NiC2N2H4S4 [P21/c] by ML-r2SCAN shifted to the HSE06 gap → birefringence in the long-wavelength limit 0.43
SrCdInNiO5 [P-1] by ML-r2SCAN shifted to the HSE06 gap → birefringence in the long-wavelength limit 0.261
Gd2NF3 [Ibam, no. 72] by ML-r2SCAN shifted to the HSE06 gap → birefringence in the long-wavelength limit 0.096
CsLiIn2Br8 [R-3] by ML-r2SCAN+rVV10 shifted to the HSE06 gap → birefringence in the long-wavelength limit 0.0185
CaSi2Ge3F18 [Immm, no. 71] by ML-r2SCAN+rVV10 shifted to the HSE06 gap → birefringence in the long-wavelength limit 0.0203
Be3K2SiAs4 [C222, no. 21] by ML-r2SCAN shifted to the HSE06 gap → birefringence in the long-wavelength limit 0.225
In5Te5I3Cl2 [Pm, no. 6] by ML-r2SCAN+rVV10 shifted to the HSE06 gap → birefringence in the long-wavelength limit 0.130
PaCeO4 [Pccm] by ML-r2SCAN shifted to the HSE06 gap → birefringence in the long-wavelength limit 0.092
Re3Mg5O15F [P1, no. 1] by ML-r2SCAN shifted to the HSE06 gap → birefringence in the long-wavelength limit 0.0192
Na3FBr2 [Immm, no. 71] by ML-r2SCAN+rVV10 shifted to the HSE06 gap → birefringence in the long-wavelength limit 0.0076
BaGe4S5 [Immm, no. 71] by ML-r2SCAN+rVV10 shifted to the HSE06 gap → birefringence in the long-wavelength limit 0.67
potassium tricyanomethide [P-1, no. 2] by ML-r2SCAN shifted to the HSE06 gap → birefringence in the long-wavelength limit 0.36
CaSrN2 [P-62m, no. 189] by ML-r2SCAN+rVV10 shifted to the HSE06 gap → birefringence in the long-wavelength limit 0.45
V3WNp6O24 [P1, no. 1] by ML-r2SCAN+U shifted to the HSE06 gap → birefringence in the long-wavelength limit 0.138
Pd3Mn2TiO9 [P21] by ML-r2SCAN+U shifted to the HSE06 gap → birefringence in the long-wavelength limit 0.187
Rh2Ag2GeS6 [C2/m, no. 12] by ML-r2SCAN shifted to the HSE06 gap → birefringence in the long-wavelength limit 0.192
RuGdO4 [I41/amd, no. 141] by ML-r2SCAN+U shifted to the HSE06 gap → birefringence in the long-wavelength limit 0.249
C12H14Br2CdN2 [P21/c, no. 14] by ML-r2SCAN shifted to the HSE06 gap → birefringence in the long-wavelength limit 0.173
AgCuSiTe3 [Fmm2] by ML-r2SCAN shifted to the HSE06 gap → birefringence in the long-wavelength limit 0.39
TlFr4SbCl12 [I41/amd, no. 141] by ML-r2SCAN+rVV10 shifted to the HSE06 gap → birefringence in the long-wavelength limit 0.0123
La2U3Se12 [C2/c] by ML-r2SCAN shifted to the HSE06 gap → birefringence in the long-wavelength limit 0.232
rubidium hexabromotellurate(IV) [P21/c, no. 14] by ML-r2SCAN shifted to the HSE06 gap + SOC → birefringence in the long-wavelength limit 0.0098
Y2PoS2 [Immm] by ML-r2SCAN shifted to the HSE06 gap + SOC → birefringence in the long-wavelength limit 0.35
TiNi2Li3O6 [C2, no. 5] by ML-r2SCAN+U+rVV10 shifted to the HSE06 gap → birefringence in the long-wavelength limit 0.40